Hf₂NbSi₆ (C222, #21) was studied in ML-r²SCAN, where its 450 nm reflectance equals 51.4 %.
Y₃Ir₂Hf₉ (Immm, #71) was studied in ML-r²SCAN, where its 450 nm reflectance equals 48.3 %.
PtCu₃F₄ (C2/m, #12) was studied in ML-r²SCAN, where its 450 nm reflectance equals 23.3 %.
Y₃Ru₃In₂Sn (Amm2, #38) was studied in ML-r²SCAN, where its 450 nm reflectance equals 49.6 %.